crystal, symmetry, case, functional, remark, result
NiSi₂(110)/ScAlO₃(001) interface, -, -, ML-r2SCAN+rVV10, this method failed a lab check, work of separation W_sep 1.40 J/m²
FeGeBe, Imma, (211) surface, ML-r2SCAN, -, work function φ 4.57 eV
Cu₄ScLa₅, "P4/mmm, #123", "diffusion of interstitial La, path: the easiest", ML-r2SCAN on a learned potential's paths, -, migration energy ΔEm 0.24 eV
film of Al₃Sc(111) on La₂SiO₅(100), -, -, ML-r2SCAN+rVV10 with HSE06 band edges, -, electron injection barrier 2.09 eV
crystalline Al₃HfC₄ gate electrode on amorphous ZrO₂, -, -, ML-r2SCAN, a learned potential made the glass; this method failed a lab check, "Φm,eff 3.66 eV"
Ca₃ScGe₄Ru₄(102) slab, "Pnma, #62", -, ML-r2SCAN, -, surface energy σ 1.27 J/m²
RbKCs₂C₄O₈, "Pmn2₁, #31", -, ML-r2SCAN+rVV10, -, electron band mass 3.2 m_e
Fm-3m CaSe(100) on Pnma GeSe(001), -, -, ML-r2SCAN+rVV10, this method failed a lab check, work of separation W_sep 0.41 J/m²
CeTe3, Pm-3m, -, ML-r2SCAN+D4, -, formation enthalpy -1.08 eV per atom
amorphous Si63Y14Al13Sr10 oxide, -, -, an ML model of a learned potential, -, ρ 2.94 g cm⁻³
Ti3V2O11, C2/c, -, ML-HSE06, -, predicted band gap 3.22 eV
ZrMgF₆, "P2₁/c, #14", -, ML-HSE06, -, predicted band gap 9.07 eV
"crystalline Ta₃Be gate electrode on amorphous ZrO₂, with 7 O/nm² at the interface", -, -, ML-r2SCAN, a learned potential made the glass, work of adhesion Wad for rigid separation 2.92 J/m²
non-crystalline hafnium gallium oxide (Ga/(Hf+Ga) = 0.16), -, -, ML-r2SCAN with HSE06's shift, a learned potential made the glass; this method failed a lab check, predicted Tauc gap 5.35 eV
non-crystalline ScSiOx (Sc:Si = 69:31), -, -, ML-r2SCAN, a learned potential made the glass, formation energy E_f -3.41 eV per atom
CaRb₂S₂, "Ibam, #72", -, ML-r2SCAN+rVV10, -, predicted band gap 3.03 eV